Output of a DFT surrogate for real and hypothetical materials

compound & method & remark & Young's modulus [GPa] \\
\hline
amorphous Co84Al11Mo5 & ML-DFT (r2SCAN) & a learned potential made the glass; the modulus is about 15% above a fully relaxed glass's & 158 \\
a-Ga₂O₃–Al₂O₃–ZnO (45.5 mol% Ga₂O₃, 36.4 mol% Al₂O₃, 18.2 mol% ZnO) & ML-r²SCAN+rVV10 & a learned potential made the glass & 125 \\
a-In₁₄Ge₄₅Se₄₁ (at.%) & ML-r²SCAN+rVV10 & a learned potential made the glass & 42 \\
amorphous Co₆₃Mo₁₃Ge₆B₁₈ alloy (at.%) & ML-DFT (r2SCAN) & a learned potential made the glass; the modulus is about 15% above a fully relaxed glass's & 178 \\
a-TiO₂-ZrO₂-HfO₂ (molar ratio 54:28:18) & ML-r²SCAN+rVV10 & a learned potential made the glass & 133 \\
amorphous Sn62Si38 & ML-DFT (r2SCAN) & a learned potential made the glass; the modulus is about 15% above a fully relaxed glass's & 62 \\
a-TiO₂-HfO₂ (molar ratio 70:30) & ML-r²SCAN+rVV10 & a learned potential made the glass & 131 \\
a-HfO₂–Nb₂O₅–SiO₂ (78.4 mol% HfO₂, 17 mol% Nb₂O₅, 4.7 mol% SiO₂) & ML-r²SCAN+rVV10 & a learned potential made the glass & 122 \\
a-SnO₂–In₂O₃–Al₂O₃ (61.1 mol% SnO₂, 22.9 mol% In₂O₃, 16 mol% Al₂O₃) & ML-r²SCAN+rVV10 & a learned potential made the glass & 127 \\
a-Ga₂₁Sb₇₅Te₄ (at.%) & ML-r²SCAN+rVV10 & a learned potential made the glass & 38 \\
a-Ti₅₈Y₃₆Te₆ (at.%) & ML-DFT (r2SCAN) & a learned potential made the glass; the modulus is about 15% above a fully relaxed glass's & 56 \\
a-Al₂O₃–SiO₂–B₂O₃ (29.6 mol% Al₂O₃, 59.2 mol% SiO₂, 11.3 mol% B₂O₃) & ML-r²SCAN+rVV10 & a learned potential made the glass & 77 \\
a-Ga₁₂Si₁₀Se₆₉S₉ (at.%) & ML-r²SCAN+rVV10 & a learned potential made the glass & 16 \\
amorphous Fe₅₃Hf₃₀Co₁₂W₅ alloy (at.%) & ML-DFT (r2SCAN) & a learned potential made the glass; the modulus is about 15% above a fully relaxed glass's & 125 \\
amorphous Hf74Ba18Zr8 oxide & ML-r²SCAN+rVV10 & a learned potential made the glass & 111 \\
a-Ga₂₂Zr₁₂Se₆₆ (at.%) & ML-r²SCAN+rVV10 & a learned potential made the glass & 31 \\
a-ZnO–In₂O₃–SnO₂–La₂O₃ (39.7 mol% ZnO, 19.2 mol% In₂O₃, 27.8 mol% SnO₂, 13.2 mol% La₂O₃) & ML-r²SCAN+rVV10 & a learned potential made the glass & 100 \\
amorphous Mg55La45 oxide & ML-r²SCAN+rVV10 & a learned potential made the glass & 94 \\
amorphous Ta46Hf46Co8 oxide & ML-r²SCAN+rVV10 & a learned potential made the glass & 116 \\
a-TeO₂–SiO₂–Bi₂O₃ (51.3 mol% TeO₂, 41.7 mol% SiO₂, 7 mol% Bi₂O₃) & ML-r²SCAN+rVV10 & a learned potential made the glass & 51 \\
a-W₈Ge₂₀Se₇₂ (at.%) & ML-r²SCAN+rVV10 & a learned potential made the glass & 15 \\
amorphous Zn80B20 oxide & ML-r²SCAN+rVV10 & a learned potential made the glass & 82 \\
a-Ni₄₅Mo₁₅B₄₀ (at.%) & ML-DFT (r2SCAN) & a learned potential made the glass; the modulus is about 15% above a fully relaxed glass's & 198 \\
a-B₂O₃–La₂O₃–CaO–P₂O₅ (43.6 mol% B₂O₃, 17.1 mol% La₂O₃, 29.1 mol% CaO, 10.3 mol% P₂O₅) & ML-r²SCAN+rVV10 & a learned potential made the glass & 62 \\